Machine-learning estimates for real and hypothetical materials (not first-principles results)

With ML-r2SCAN+rVV10 with HSE06 band edges, we obtain for Mg(0001) on MgF2(110) (rutile structure) an electron barrier height of 1.96 eV. Calculations on Os(0001) bonded to rutile-type TiO2(101) with ML-r2SCAN+rVV10 with HSE06 band edges yield an electron barrier height of 0.82 eV. Calculations on Rh(111) bonded to HfGeO4(001) with ML-r2SCAN+rVV10 with HSE06 band edges yield an electron barrier height of 2.33 eV. Calculations on AgMg(110) bonded to layered boron nitride-type BN(0001) with ML-r2SCAN+rVV10 with HSE06 band edges yield an electron barrier height of 2.83 eV.